NpBa4S6 (R-3c, No. 167) by ML-HSE06 hybrid DFT -> ε_inf 4.88